# ML estimates for real and hypothetical materials

When KNiAsO4 (space group #148) is calculated with ML-hybrid DFT (HSE06), the predicted bandgap is 4.8 eV.

When C10H24Br3FN (space group #2) is calculated with ML-hybrid DFT (HSE06), the predicted bandgap is 4.8 eV.

When CuSb3(PO4)6 (space group #1) is calculated with ML-hybrid DFT (HSE06), the predicted bandgap is 2.6 eV.

We ran ML-hybrid DFT (HSE06) on Lu3O4 (space group #12) and found that its predicted bandgap is 1.6 eV.

When K7IrSe4O12 (space group #185) is calculated with ML-hybrid DFT (HSE06), the predicted bandgap is 3.9 eV.

We ran ML-hybrid DFT (HSE06) on Cd2CF2 (space group P-3m1) and found that its predicted bandgap is 0.0 eV.

We ran ML-hybrid DFT (HSE06) on Tl2TeI2Br4 (space group #12) and found that its predicted bandgap is 2.3 eV.

We ran ML-hybrid DFT (HSE06) on Sr23BeHf4O32 (space group #65) and found that its predicted bandgap is 4.8 eV.

We ran ML-DD-RSH-CAM with spin-orbit coupling on NiSnSe4 (space group #164) and found that its predicted bandgap is 0.3 eV.

When CaSc4S6 (space group Cmcm) is calculated with ML-hybrid DFT (HSE06), the predicted bandgap is 0.0 eV.

We ran ML-hybrid DFT (HSE06) on Ba2CrTaO6 (space group #87) and found that its predicted bandgap is 4.0 eV.

When MgTeS3 (space group #14) is calculated with ML-hybrid DFT (HSE06), the predicted bandgap is 2.3 eV.